These calculated values have been blurred a little, so none is exact.

The approximate r²SCAN+rVV10 with HSE06 band edges prediction for the hole barrier from the bottom layer into the top layer of a bilayer with MoxW1−xS2 (x = 0.25) on top of MoSeTe (remark: this method failed a lab check: barrier for holes) is about 1.0 eV.
The approximate r²SCAN data give the E_bind (energy cost of separating the pair) for V_Zr′′′′ + H_i• → (V_Zr–H_i)′′′ for a defect pair of a zirconium vacancy and hydrogen in an interstitial position in zircon (ZrSiO4) (remark: v_Zr(-4) may not be converged) as 2.67 eV.
The approximate r²SCAN data give the lowest energy found at a separation of 3.57 Å relative to the nearest-neighbor pair (charge state +3) for F on O's site next to a vacancy of O in rhombohedral LaAlO3 (R-3c) as about -0.2 eV.
When a defect pair of a nitrogen substitutional on oxygen and a tin substitutional on indium in IGZO (P2/m, #10, alloy in an ordered configuration) is treated with approximate HSE, the metastable (+3/+2) level's depth below the conduction band minimum is about 2.07 eV.
With exchange and correlation described by approximate r²SCAN+rVV10, the work of separation for Fd-3m YPt2(110)/F-43m BP(110) (remark: this method failed a lab check: work of separation) is 2.74 J m⁻².
For the barrier to migration along the (-1 0 2) plane of interstitial indium (In_i) diffusion in hafnium oxide (P21/c, #14, monoclinic, +3 charge state), approximate HSE yields about 2.38 eV.
Evaluating the barrier to migration along the (0 0 1) plane for S migration by the interstitial mechanism in YOF (R-3m, rhombohedral, charge +2) (remark: In r2SCAN a form with the displaced host atom further from the guest, or the host further rearranged, lies up to 0.6 eV below the lowest compact form; In r2SCAN the search met a form with two or more host atoms on other elements' sites, 2.3 eV under the path's top) with approximate HSE gives 1.23 eV.
